Estimates, from a fitted model

# ML-estimated in-plane lattice constant [Å]; ML-estimated average atomic volume [Å³]; ML-estimated bulk modulus [GPa]; ML-estimated Vickers hardness [HV]; ML-estimated energy of formation [eV/atom]
cubic Fe3GaPd2 [Fd-3m, No. 227] = 6.53, 13.61, 160, 440, -0.24
cubic ORe [P213, No. 198] = 4.218, 11.03, 282, 1300, -0.86
cubic CrFe2Pd [Fm-3m, No. 225] = 4.007, 13.07, 148, 250, -0.01
RbLiMn0.95Fe0.05S2 [I4/mmm] = 4.582, 22.7, 30.7, 180, -1.34
tetragonal O9TaV2 [P4/nmm, No. 129] = 6.89, 16.07, 63, 516, -2.42
tetragonal BaCl5Tl3 [P41, No. 76] = 7.84, 30.6, 21.3, 40, -1.64
tetragonal Ho2AlGe1.84O0.16 [P4/mbm, No. 127] = 7.84, 20.3, 88, 480, -0.90
Li2SnPbS4 [I-42m] = 6.309, 21.7, 40.9, 180, -0.90